Compound, Symmetry, Case, Method, Formation energy of a pair of neighbouring anti-site defects [eV]
Ga2SiO4F2, "Pnma, orthorhombic", "gallium–silicon anti-site defect pair, charge: 0", ML-r²SCAN, 1.70
La2Rh3Ga5, "Ibam, orthorhombic", "rhodium–gallium anti-site defect pair, charge: 0", ML-r²SCAN, 1.08
Y3Zn2Ga3Pd, "P1, triclinic", "gallium–yttrium anti-site defect pair, charge: 0", ML-r²SCAN, 2.78
Bi4SnO8, "C2/m, monoclinic", "bismuth–tin anti-site defect pair, charge: 0", ML-r²SCAN, 1.19